# Learned estimates of DFT results for real and hypothetical materials (not first-principles results)

At the ML-r2SCAN with HSE06 band edges level, Zn on Al's site in AlN in Fm-3m (remark: further charges may be stable) shows a transition level above valence band (+1/0) of 0.34 eV.

At the ML-HSE06 level, Br2 Cs2 I4 Zr1 in Imm2 shows an estimated band gap of 2.74 eV.

According to ML-r2SCAN, the TiGa₃/InAs(110) interface has an interface energy of 1.03 J/m².

At the ML-HSE06 level, Ag2SrS2 in P-3m1 shows a formation energy of -1.05 eV per atom.

According to ML-r2SCAN+rVV10, TiAl(101) on SrO(001) (rock salt structure) (remark: this method failed a lab check) has a work of separation of 1.08 J/m².

At the ML-r2SCAN level, Ir at infinite dilution in alpha-chromium shows a heat of solution from its element of 0.01 eV.

According to ML-r2SCAN, a (103)-oriented Al2 Ce1 Ta2 surface in I4/mmm has a surface energy of 1.69 J/m².

According to ML-r2SCAN, a dilute Nb solute in Al in Fm-3m has a heat of solution from its element of -1.10 eV.